Calculated results with some random noise added

wurtzite beryllium oxide, (B_Be–V_O) defect complex by approximate HSE06 (remark: B_Be–v_O can rearrange into a lower defect) -> E_bind (positive if bound) for B_Be′ + V_O× ⇌ (B_Be–V_O)′ 1.34 eV
silicon-I, (Au_Si–F_i) defect complex by approximate HSE06 -> E_bind (positive if bound) for Au_Si• + F_i• ⇌ (Au_Si–F_i)•• 0.69 eV
cubic calcium fluoride (space group #225), (La_Ca–F_i) defect complex by approximate HSE06 -> E_bind (positive if bound) for La_Ca• + F_i′ ⇌ (La_Ca–F_i)× 1.19 eV
C (space group Fd-3m), Al on C's site next to Si on C's site by approximate HSE06 -> E_bind (positive if bound) for Al_C× + Si_C× ⇌ (Al_C–Si_C)× -1.73 eV
bixbyite yttrium oxide, (Al_Y–V_O) defect complex by approximate HSE06 -> E_bind (positive if bound) for Al_Y× + V_O• ⇌ (Al_Y–V_O)• 0.86 eV
wurtzite zinc oxide (space group #186), (Na_Zn–V_Zn) defect complex by approximate HSE06 (remark: the host may rearrange around Na_Zn–v_Zn(0); a level of Na_Zn may be missing) -> E_bind (positive if bound) for Na_Zn′ + V_Zn• ⇌ (Na_Zn–V_Zn)× 1.22 eV
monoclinic zirconia (space group #14), (Ca_Zr–Sc_Zr) defect complex by approximate HSE06 (remark: the host may rearrange around Ca_Zr–Sc_Zr(0); the host may rearrange around Ca_Zr(0)) -> E_bind (positive if bound) for Ca_Zr× + Sc_Zr× ⇌ (Ca_Zr–Sc_Zr)× 0.98 eV
4H-silicon carbide, (Al_Si–Ge_Si) defect complex by approximate HSE06 -> E_bind (positive if bound) for Al_Si′ + Ge_Si× ⇌ (Al_Si–Ge_Si)′ -0.19 eV
β-silicon nitride (space group #176), (O_N–O_N) defect complex by approximate HSE06 (remark: the host may rearrange around O_N(-1)) -> E_bind (positive if bound) for O_N′ + O_N• ⇌ (O_N–O_N)× 1.77 eV
HfSiO4 (space group I41/amd), F on O's site next to P on Si's site by approximate HSE06 (remark: the host may rearrange around F_O(-1)) -> E_bind (positive if bound) for F_O′ + P_Si• ⇌ (F_O–P_Si)× 2.12 eV
w-aluminum nitride, (O_N–V_Al) defect complex by approximate HSE06 (remark: v_Al can rearrange into a lower defect) -> E_bind (positive if bound) for O_N• + V_Al′ ⇌ (O_N–V_Al)× 2.28 eV
zinc-blende indium phosphide (space group #216), (H_i–H_i) defect complex by approximate HSE06 -> E_bind (positive if bound) for H_i′ + H_i• ⇌ (H_i–H_i)× 2.07 eV